Machine-learning estimates for known or invented materials (not first-principles results).

Within ML-r²SCAN+rVV10, Bi56Si10Ag34 glass (remark: a learned potential made the glass) is found to have an E_form of 0.2 eV per atom.
Ni60Zr26B14 glass was studied in ML-DFT-r2SCAN (remark: a learned potential made the glass), where its E_form equals -0.3 eV per atom.
As17In22Se61 glass was studied in ML-r²SCAN+rVV10 (remark: a learned potential made the glass), where its E_form equals -0.3 eV per atom.
Within ML-r²SCAN+rVV10, C95Al5 glass (mass density 3.218 g cm⁻³) (remark: a learned potential made the glass) is found to have an E_form of 0.6 eV per atom.
amorphous Co48B39W13 was studied in ML-DFT-r2SCAN (remark: a learned potential made the glass), where its E_form equals 0.0 eV per atom.
Within ML-r²SCAN+rVV10, Ge49As20Sb6Se25 glass (remark: a learned potential made the glass) is found to have an E_form of 0.0 eV per atom.
Ni55Ga45 glass was studied in ML-DFT-r2SCAN (remark: a learned potential made the glass), where its E_form equals -0.3 eV per atom.
Fe71P19B10 glass was studied in ML-DFT-r2SCAN (remark: a learned potential made the glass), where its E_form equals -0.1 eV per atom.